| crystal | symmetry | case | method | E_vac − E_VBM [eV] |
|---|---|---|---|---|
| tetragonal RbCuO (rubidium copper oxide) | I4/mmm, No. 139 | (101)-oriented surface, from the bulk band edges | ML-hybrid DFT (HSE06) | 2.87 |